Surrogate-model predictions

Formula & Symmetry & System & Method & Remark & Result \\
\hline
diamond cubic Si & Fd-3m & interstitial Cr atom complexed with an interstitial Fe atom & surrogate DFT-HSE06 & shallow levels aren't counted & double donor level (1+/2+) above E$_{v}$ 0.43 eV \\
theta-Al$_{2}$O$_{3}$ & - & Na substituting for Al complexed with Ta substituting for Al & estimated DFT-HSE06 & - & pairing energy (energy released on pairing) for (Na$_{\mathrm{Al}}$–Ta$_{\mathrm{Al}}$)$^{1-}$ formed from Na$_{\mathrm{Al}}^{2-}$ + Ta$_{\mathrm{Al}}^{1+}$ 1.19 eV \\
quartz (SiO$_{2}$) & P3$_{2}$21 & Ag substituting for Si complexed with Sr substituting for Si & ML-predicted DFT-HSE06 & shallow levels aren't counted & transition level (5−/4−) above E$_{v}$ 5.19 eV \\
baddeleyite (ZrO$_{2}$) & - & W substituting for Zr complexed with an interstitial N atom & ML-DFT-HSE06 & shallow levels aren't counted & transition level (4+/5+) above E$_{v}$ 0.76 eV \\
sphalerite ZnTe & - & La substituting for Zn complexed with Ti substituting for Zn & ML-DFT-HSE06 & - & pairing energy (energy released on pairing) for neutral defects 0.51 eV \\
beta-Si3N4 & P63/m & vacancy of N next to interstitial O & ML-predicted DFT-HSE06 & - & pairing energy (energy released on pairing) for neutral defects 3.62 eV \\
HfO$_{2}$ & P2$_{1}$/c & interstitial vanadium diffusion, monoclinic, q=0 & ML-estimated DFT-HSE06 & - & migration barrier 2.76 eV \\
β-Ga$_{2}$O$_{3}$ & - & Fe substituting for Ga complexed with Fe substituting for Ga & ML-predicted DFT-HSE06 & - & pairing energy (energy released on pairing) for (Fe$_{\mathrm{Ga}}$–Fe$_{\mathrm{Ga}}$)$^{1+}$ formed from Fe$_{\mathrm{Ga}}^{0}$ + Fe$_{\mathrm{Ga}}^{1+}$ 0.13 eV \\
Pt & Fm-3m & migration of the P$_{\mathrm{Pt}}$–V$_{\mathrm{Pt}}$ pair, fcc & ML-DFT-r2SCAN & - & migration barrier 0.87 eV \\
In$_{2}$O$_{3}$ & Ia-3 & interstitial Ru (Ru$_{\mathrm{i}}$) diffusion, bixbyite, q=0 & ML-estimated DFT-HSE06 & - & migration barrier 1.53 eV \\
wurtzite GaN & P63mc & interstitial H next to interstitial Li & ML-estimated DFT-HSE06 & shallow levels aren't counted & transition level (0/2+) above E$_{v}$ 2.21 eV \\
HfZrO4 & Pc & P on Hf's site next to Ta on Hf's site, an ordered alloy & estimated DFT-HSE06 & shallow levels aren't counted & double acceptor level (2−/1−) above E$_{v}$ 4.84 eV \\
MgO & Fm-3m & Ca on Mg's site next to Ti on Mg's site & ML-estimated DFT-HSE06 & - & pairing energy (energy released on pairing) for E$_{F}$ at the VBM -0.01 eV \\
3C-SiC & - & Al substituting for Si complexed with Bi substituting for Si & ML-DFT-HSE06 & - & pairing energy (energy released on pairing) for E$_{F}$ at the CBM 0.45 eV \\
tetragonal SrTiO$_{3}$ & I4/mcm & Be substituting for Ti complexed with an interstitial Mn atom & ML-DFT-HSE06 & shallow levels aren't counted & donor level (0/1+) above E$_{v}$ 1.71 eV \\
zinc-blende Si$_{0.5}$Ge$_{0.5}$ & F-43m & interstitial Co atom complexed with an interstitial K atom, ordered alloy & ML-estimated DFT-HSE06 & - & pairing energy (energy released on pairing) for (Co$_{\mathrm{i}}$–K$_{\mathrm{i}}$)$^{2+}$ formed from Co$_{\mathrm{i}}^{1+}$ + K$_{\mathrm{i}}^{1+}$ -0.18 eV \\